Q: What does ML-r²SCAN with spin–orbit coupling give for Cl6KSbSr (space group No. 149)?
A: The valence spin splitting is 4.47 meV.

Task: estimate the ML-r²SCAN with spin–orbit coupling result for H8N3Na (space group No. 20).
Answer: valence spin splitting 0.02 meV

Task: estimate the ML-r²SCAN with spin–orbit coupling result for K5U2O4F9 (space group C2/c).
Answer: valence spin splitting 0.00 meV

Q: What does ML-r²SCAN with spin–orbit coupling give for O11P4Pb (space group No. 64)?
A: The valence spin splitting is 0.00 meV.

Q: What does ML-r²SCAN with spin–orbit coupling give for Ag7B2LaSe4Te4 (space group No. 14)?
A: The valence spin splitting is 0.00 meV.

Task: estimate the ML-r²SCAN with spin–orbit coupling result for CCs2F18Zr7 (space group No. 148).
Answer: valence spin splitting 0.00 meV

Q: What does ML-r²SCAN with spin–orbit coupling give for Ga2HfN5Ta (space group No. 6)?
A: The valence spin splitting is 1.88 meV.

Q: What does ML-r²SCAN with spin–orbit coupling give for CaBe3O4 (space group P-62c)?
A: The valence spin splitting is 0.01 meV.